{"compound": "VRh3 contact to GaN(0001)", "method": "ML-r2SCAN with HSE06 band edges", "remark": "this method failed a lab check", "Schottky barrier Φp [eV]": 1.66}
{"compound": "ScSb on c-BN(110)", "method": "ML-r2SCAN with HSE06 band edges", "remark": "this method failed a lab check", "Schottky barrier Φp [eV]": 3.08}
{"compound": "AuCu contact to InGaP2(001)", "method": "ML-r2SCAN with HSE06 band edges", "remark": "this method failed a lab check", "Schottky barrier Φp [eV]": 0.76}
{"compound": "MgGa2 contact to 3C-SiC(001)", "method": "ML-r2SCAN with HSE06 band edges", "remark": "this method failed a lab check", "Schottky barrier Φp [eV]": 1.82}
{"compound": "VSn2 contact to 6H-SiC(0001)", "method": "ML-r2SCAN with HSE06 band edges", "remark": "this method failed a lab check", "Schottky barrier Φp [eV]": 1.96}
{"compound": "Y2Au contact to 6H-SiC(0001)", "method": "ML-r2SCAN with HSE06 band edges", "remark": "this method failed a lab check", "Schottky barrier Φp [eV]": 1.87}
{"compound": "VGe2 contact to ZnO(10-10)", "method": "ML-r2SCAN with HSE06 band edges", "remark": "this method failed a lab check", "Schottky barrier Φp [eV]": 2.63}
{"compound": "La3Sn7 on GaN(000-1)", "method": "ML-r2SCAN with HSE06 band edges", "remark": "this method failed a lab check", "Schottky barrier Φp [eV]": 1.93}
{"compound": "Ti5Sn3 on Ge(110)", "method": "ML-r2SCAN with HSE06 band edges", "remark": "this method failed a lab check", "Schottky barrier Φp [eV]": 0.12}
{"compound": "HfN contact to AlSb(110)", "method": "ML-r2SCAN with HSE06 band edges", "remark": "this method failed a lab check", "Schottky barrier Φp [eV]": 0.56}
{"compound": "YSb contact to CdTe(001)", "method": "ML-r2SCAN with HSE06 band edges", "remark": "this method failed a lab check", "Schottky barrier Φp [eV]": 1.02}
{"compound": "Tb contact to 4H-SiC(0001)", "method": "ML-r2SCAN with HSE06 band edges", "remark": "this method failed a lab check; 4f levels left out", "Schottky barrier Φp [eV]": 1.96}
{"compound": "La2Ni3 contact to Si(111), with interfacial P", "method": "ML-r2SCAN with HSE06 band edges", "remark": "this method failed a lab check", "Schottky barrier Φp [eV]": 0.71}
{"compound": "Sc5Pb3 contact to BP(110)", "method": "ML-r2SCAN with HSE06 band edges", "remark": "this method failed a lab check", "Schottky barrier Φp [eV]": 0.84}
{"compound": "CoGa3 contact to Ga2AsP(110)", "method": "ML-r2SCAN with HSE06 band edges", "remark": "this method failed a lab check", "Schottky barrier Φp [eV]": 0.71}
{"compound": "CoSn2 on BP(110)", "method": "ML-r2SCAN with HSE06 band edges", "remark": "this method failed a lab check", "Schottky barrier Φp [eV]": 0.61}
{"compound": "ZrNi2Si2 contact to diamond(001)", "method": "ML-r2SCAN with HSE06 band edges", "remark": "this method failed a lab check", "Schottky barrier Φp [eV]": 1.03}
{"compound": "Ti2Cu3 on Si(001)", "method": "ML-r2SCAN with HSE06 band edges", "remark": "this method failed a lab check", "Schottky barrier Φp [eV]": 0.78}
{"compound": "CoIn2 contact to 3C-SiC(001)", "method": "ML-r2SCAN with HSE06 band edges", "remark": "this method failed a lab check", "Schottky barrier Φp [eV]": 1.66}
{"compound": "OsO2 on ZnO(0001)", "method": "ML-r2SCAN with HSE06 band edges", "remark": "this method failed a lab check", "Schottky barrier Φp [eV]": 1.70}
{"compound": "YPt2 contact to 3C-SiC(001)", "method": "ML-r2SCAN with HSE06 band edges", "remark": "this method failed a lab check", "Schottky barrier Φp [eV]": 1.52}
{"compound": "ZrGa on CdS(000-1)", "method": "ML-r2SCAN with HSE06 band edges", "remark": "this method failed a lab check", "Schottky barrier Φp [eV]": 1.93}
{"compound": "NbN contact to Si(001)", "method": "ML-r2SCAN with HSE06 band edges", "remark": "this method failed a lab check", "Schottky barrier Φp [eV]": 0.56}
{"compound": "TiRh3 on AlSb(110)", "method": "ML-r2SCAN with HSE06 band edges", "remark": "this method failed a lab check", "Schottky barrier Φp [eV]": 0.53}